Q: What does ML-r2SCAN meta-GGA give for ZrSc<sub>2</sub>As (space group Cmcm, No. 63)?
A: The bandwidth of hyperbolic dispersion is 0.000 eV.

Q: What does ML-r2SCAN meta-GGA give for Ga<sub>8</sub>Mg<sub>3</sub>Ca<sub>3</sub> (space group Immm, No. 71)?
A: The bandwidth of hyperbolic dispersion is 0.000 eV.

Task: estimate the ML-r2SCAN meta-GGA result for In<sub>2</sub>PtCa<sub>8</sub> (space group C2/m, No. 12).
Answer: bandwidth of hyperbolic dispersion 0.000 eV

Task: estimate the ML-r2SCAN meta-GGA result for Sn<sub>3</sub>Ir<sub>9</sub>Zn<sub>3</sub>Si<sub>2</sub> (space group P-62m, No. 189).
Answer: bandwidth of hyperbolic dispersion 0.000 eV

Task: estimate the ML-r2SCAN meta-GGA result for Sc4NbPd6Au4 (space group R3m).
Answer: bandwidth of hyperbolic dispersion 0.000 eV

Q: What does ML-r2SCAN meta-GGA give for HfPd<sub>5</sub>Sc<sub>3</sub> (space group P6<sub>3</sub>/mcm, No. 193)?
A: The bandwidth of hyperbolic dispersion is 0.000 eV.

Q: What does ML-r2SCAN meta-GGA give for RuNbGe (space group P-62m, No. 189)?
A: The bandwidth of hyperbolic dispersion is 0.000 eV.

Q: What does ML-r2SCAN+rVV10 give for V<sub>6</sub>La<sub>2</sub>Te<sub>3</sub>PSeS<sub>3</sub> (space group P1, No. 1)?
A: The bandwidth of hyperbolic dispersion is 0.000 eV.

Task: estimate the ML-r2SCAN meta-GGA result for Ti4C3S (space group P63/mmc).
Answer: bandwidth of hyperbolic dispersion 0.000 eV

Q: What does ML-r2SCAN meta-GGA give for Ga<sub>7</sub>NiLa<sub>2</sub> (space group P-4m2, No. 115)?
A: The bandwidth of hyperbolic dispersion is 0.000 eV.

Task: estimate the ML-r2SCAN meta-GGA result for Bi5Ge3O (space group P63/mcm).
Answer: bandwidth of hyperbolic dispersion 0.000 eV

Q: What does ML-r2SCAN meta-GGA give for Al<sub>4</sub>GaSr (space group P6/mmm, No. 191)?
A: The bandwidth of hyperbolic dispersion is 0.001 eV.

Task: estimate the ML-r2SCAN meta-GGA result for Sc5AgZn4 (space group P4/mmm).
Answer: bandwidth of hyperbolic dispersion 0.000 eV

Task: estimate the ML-r2SCAN+rVV10 result for Y<sub>3</sub>Cu<sub>4</sub>Si<sub>4</sub>Te<sub>3</sub>Mo<sub>2</sub> (space group P3, No. 143).
Answer: bandwidth of hyperbolic dispersion 0.000 eV

Task: estimate the ML-r2SCAN meta-GGA result for Ga<sub>4</sub>CuPt<sub>3</sub>Sr<sub>2</sub> (space group P-4m2, No. 115).
Answer: bandwidth of hyperbolic dispersion 0.000 eV

Task: estimate the ML-r2SCAN meta-GGA result for Sn<sub>2</sub>InY<sub>2</sub> (space group P4/mbm, No. 127).
Answer: bandwidth of hyperbolic dispersion 0.000 eV

Task: estimate the ML-r2SCAN meta-GGA result for SnTaLa (space group P4/nmm, No. 129).
Answer: bandwidth of hyperbolic dispersion 0.000 eV

Task: estimate the ML-r2SCAN meta-GGA result for Ga7Pd7Rh (space group Pmma).
Answer: bandwidth of hyperbolic dispersion 0.000 eV

Q: What does ML-r2SCAN meta-GGA give for Ru<sub>5</sub>CaHo<sub>2</sub>B<sub>2</sub> (space group P4/mbm, No. 127)?
A: The bandwidth of hyperbolic dispersion is 0.000 eV.

Task: estimate the ML-r2SCAN meta-GGA result for MnV9FeRu5W4 (space group I4/mmm).
Answer: bandwidth of hyperbolic dispersion 0.000 eV

Q: What does ML-r2SCAN meta-GGA give for Sn<sub>2</sub>Ag<sub>6</sub>Ca (space group P4<sub>2</sub>/mnm, No. 136)?
A: The bandwidth of hyperbolic dispersion is 0.000 eV.

Q: What does ML-r2SCAN meta-GGA give for SnAu<sub>4</sub>Y<sub>2</sub>Ge<sub>3</sub> (space group P-4m2, No. 115)?
A: The bandwidth of hyperbolic dispersion is 0.000 eV.

Q: What does ML-r2SCAN meta-GGA give for Ir<sub>10</sub>CaBa (space group Pmmm, No. 47)?
A: The bandwidth of hyperbolic dispersion is 0.000 eV.

Q: What does ML-r2SCAN meta-GGA give for BaGa3La2 (space group C2/m)?
A: The bandwidth of hyperbolic dispersion is 0.000 eV.